We used a machine-learned model to estimate what the named method would give for every value below; these are not calculations or measurements. Some random noise has been added.

The estimated r2SCAN functional places the segregation energy (energy change on moving the dopant from inside the semiconductor to its most stable interface site) for one Zn atom in an interstitial position at the interface of amorphous Tm0.7Al0.3O0.91N0.39 on SiGe3(001) (remark: an idealized interface; a learned potential made the glass) at -3.7 eV.
Method: estimated r2SCAN; property: dopant segregation energy; structure: Sn substituting for Si sitting between the Gd3Si5 (AlB2 type with ordered vacancies) film and the SiGe(001) surface (remark: an idealized interface); value: -0.3 eV.
This section concerns the amorphous Ta0.6Si0.4O2.3/Si(001) interface with substitutional As on the Si site (remark: an idealized interface; a learned potential made the glass), whose dopant segregation energy (best interface site relative to the semiconductor interior, negative if the interface is preferred) in estimated r2SCAN is about -0.6 eV.
The table lists the estimated r2SCAN segregation energy for the Zn-on-Si substitution in the interfacial region of HfSn/Si(001) (remark: an idealized interface) as -1.62 eV.
We report the estimated r2SCAN interfacial dopant segregation energy for Ti3Sb (relaxed from COD 1531827) on Si(001) with the Hf_i defect at the interface (remark: an idealized interface) as -2.7 eV.
The predicted dopant segregation energy (best interface site relative to the semiconductor interior, negative if the interface is preferred) for Se substituting for Si located at the SiGe(001)/NiSi boundary (remark: an idealized interface), using estimated r2SCAN, is about -2.0 eV.
For one Ti atom in an interstitial position located at the Si(111)/W boundary (remark: an idealized interface), the dopant segregation energy expected from estimated r2SCAN is about -2.1 eV.
Q: What is the estimated r2SCAN dopant segregation energy (positive if the dopant prefers the semiconductor interior to every interface site) for interstitial Au located at the Ge(111)/Ni2B (relaxed from COD 1511265) boundary (remark: an idealized interface)? A: about -1.0 eV.
Next is substitutional Sb on the Ge site in the interfacial region of Tl/Ge(001) (remark: an idealized interface), where estimated r2SCAN puts the segregation energy (energy change on moving the dopant from inside the semiconductor to its most stable interface site) at -1.42 eV.
We report the estimated r2SCAN interfacial dopant segregation energy for an interface between TiCu2Al (relaxed from COD 1541231) and Si(110) containing Zn at an interstitial site (remark: an idealized interface) as about -2.44 eV.
